Approximate values: calculated results with some random noise added.

For Hf on Si's site next to a vacancy of N in β-Si3N4 (P63/m), the binding energy (positive if they attract) (Hf_Si(0) + v_N(+3) → Hf_Si–v_N(+3)) at the approximate r2SCAN meta-GGA level of theory is about 0.67 eV.
Our approximate HSE06 hybrid DFT estimate of the metastable transition level above valence band (+1/0) for a defect pair of H in an interstitial position and substitutional Si on the La site in A-type lanthana is 2.6 eV.
With approximate r2SCAN meta-GGA, the top of the highest hop in which the guest moves for migration of the Ge_Pt–Va_Pt pair in platinum (Pt) is about 0.34 eV.
We consider a Σ5(310) grain boundary in Mo with S in hole 1, for which the approximate LDA (Quantum ESPRESSO, on a learned potential's structure, mesh ang: 32) segregation energy per defect is about -2.51 eV.
Our approximate HSE06 hybrid DFT estimate of the binding energy (positive if they attract) (between neutral defects) for a defect pair of a vacant P site and substitutional Zn on the In site in indium phosphide (InP) is about 1.73 eV.
The value we adopt for the approximate r2SCAN meta-GGA migration barrier (within the (0 0 1) plane) of Se migration by the vacancy mechanism in MoS2 (P63/mmc, bulk 2H, on S's site, paired with a vacancy of S, charge 0) (remark: At the highest saddle the closed shell isn't the lowest electronic state; If the spin changes on the way, to 2 unpaired electrons, the barrier in r2SCAN could be as low as 2.49 eV; If the spin changes on the way, to 2 unpaired electrons, the barrier in HSE06 could be as low as 2.41 eV) is 3.0 eV.
In this work, the segregation energy from the bulk for the B_Si defect at film site 1 of Si/a-Hf0.50Si0.50 interface sample 3 (coordination environment: 3 Hf, 2 Si) at the approximate HSE06 + spin-orbit coupling level is -0.43 eV.
With the approximate HSE06 hybrid DFT functional, the transition level below conduction band (+1/0) for a defect pair of substitutional Li on the Ga site and substitutional Cd on the Ga site in gallium nitride (GaN) (remark: the host may rearrange around Cd_Ga–Li_Ga(+1); the host may rearrange around Cd_Ga–Li_Ga(0)) works out to 2.76 eV.
Q: What is the approximate r2SCAN with HSE06 band edges hole barrier for PdSb2 deposited on 3C-SiC(100) (remark: this method failed its lab check)? A: 1.7 eV.
Approximate HSE06 hybrid DFT predicts the binding energy (positive if they attract) (Fermi level at the host's own trapped hole's level) for a defect pair of substitutional La on the Zr site and substitutional Ge on the Zr site in monoclinic zirconium dioxide (remark: the host may rearrange around La_Zr(+2)) to be about 0.6 eV.
Property: upper bound on the migration barrier (in all three dimensions); system: Cl migration by the vacancy mechanism in La2O3 (P-3m1, hexagonal, on O's site, paired with a vacancy of O, charge +1) (remark: If the spin changes on the way, to 2 unpaired electrons, the barrier in r2SCAN could be as low as 2.40 eV; If the spin changes on the way, to 2 unpaired electrons, the barrier in HSE06 could be as low as 2.57 eV); approximate r2SCAN meta-GGA value: 3.0 eV.
